Surrogate-model predictions

ML-estimated r2SCAN+rVV10 run on In(101) on Ti-ended Ti5Si3(10−11) (Mn5Si3 structure) (remark: this method has passed no lab check, and failed one on pairs that react) finished: work of separation (WoS) = 2.44 J/m^2
ML-estimated r2SCAN+rVV10 run on Fm-3m KF(100) deposited on R-3c LaAlO3(01-12) finished: work of interfacial separation = 0.66 J/m^2
ML-estimated r2SCAN+rVV10 run on C2/m CoGe(100) on R-3c InBO3(10-14) (remark: this method failed a lab check: work of separation) finished: work of interfacial separation = 0.92 J/m^2
ML-estimated r2SCAN+rVV10 run on P63/mmc Ta2AlC(0001) deposited on P42/mnm IrO2(110) finished: work of interfacial separation = 5.05 J/m^2
ML-estimated r2SCAN+rVV10 run on P63mc ZnS(10-10) [4H polytype] deposited on C2/m AlNbO4(001) finished: work of interfacial separation = 0.52 J/m^2
ML-estimated r2SCAN+rVV10 run on Pm-3m Ba3SnO(100) on P-43m Cu3NbSe4(110) (remark: this method failed a lab check: work of separation) finished: work of interfacial separation = 1.47 J/m^2
ML-estimated r2SCAN+rVV10 run on Ibam SiSe2(110) deposited on C2/m Al2O3(100) finished: work of interfacial separation = 0.23 J/m^2
ML-estimated r2SCAN+rVV10 run on I-42d CuGaSe2(110) on Fm-3m Na2S(110) finished: work of interfacial separation = 0.57 J/m^2
ML-estimated r2SCAN+rVV10 run on NbSi2(0001) covered by Sr(111) (remark: this method has passed no lab check, and failed one on pairs that react) finished: work of separation (WoS) = 1.86 J/m^2
ML-estimated r2SCAN+rVV10 run on Fm-3m KBr(100) deposited on F-43m GaSb(110) finished: work of interfacial separation = 0.17 J/m^2
ML-estimated r2SCAN+rVV10 run on Fm-3m Rb2Se(110) deposited on I-42m Cu2CdSnS4(001) finished: work of interfacial separation = 0.72 J/m^2
ML-estimated r2SCAN+rVV10 run on C2/c Ba2ZnO3(001) deposited on Fm-3m AgBr(100) finished: work of interfacial separation = 0.89 J/m^2
ML-estimated r2SCAN+rVV10 run on P-3m1 SrMg2As2(10-11) deposited on P21/c HfO2(10-1) finished: work of interfacial separation = 1.26 J/m^2
ML-estimated r2SCAN+rVV10 run on I41md NbAs(001) deposited on F-43m BeS(100) (remark: this method failed a lab check: work of separation) finished: work of interfacial separation = 2.73 J/m^2
ML-estimated r2SCAN+rVV10 run on R-3m RbDyO2(0001) deposited on Pmc21 AlGaN2(010) [wurtzite (10-10)] finished: work of interfacial separation = 0.52 J/m^2
ML-estimated r2SCAN+rVV10 run on P63/mmc LaSeF(10-12) deposited on P63/mmc SrAgP(10-12) finished: work of interfacial separation = 1.42 J/m^2
ML-estimated r2SCAN+rVV10 run on P63/mmc Os(10-11) deposited on P41212 SiO2(001) (remark: this method failed a lab check: work of separation) finished: work of interfacial separation = 2.15 J/m^2
ML-estimated r2SCAN+rVV10 run on P6/mmm LaGa2(0001) deposited on R3m InGaZnO4(11-20) (remark: this method failed a lab check: work of separation) finished: work of interfacial separation = 2.83 J/m^2
ML-estimated r2SCAN+rVV10 run on Pm-3m TbHg(111) on Cmcm HfSi2(001) finished: work of interfacial separation = 2.5 J/m^2
ML-estimated r2SCAN+rVV10 run on Fm-3m Fe3Al(100) deposited on P-6m2 MoP(10-11) finished: work of interfacial separation = 3.77 J/m^2
ML-estimated r2SCAN+rVV10 run on P-31m CdAs2O6(10-10) deposited on P21/m TiS3(001) finished: work of interfacial separation = 0.3 J/m^2
ML-estimated r2SCAN+rVV10 run on BeO(10−10) covered by La(111) (remark: this method failed a lab check: a work of adhesion's change between two substrates) finished: work of separation (WoS) = 0.85 J/m^2
ML-estimated r2SCAN+rVV10 run on Pm-3m NiAl(110) deposited on F-43m InP(100) (remark: this method failed a lab check: work of separation) finished: work of interfacial separation = 2.17 J/m^2
ML-estimated r2SCAN+rVV10 run on Fm-3m TiC(100) on R-3m RbNdS2(10-14) (remark: this method failed a lab check: work of separation) finished: work of interfacial separation = 0.69 J/m^2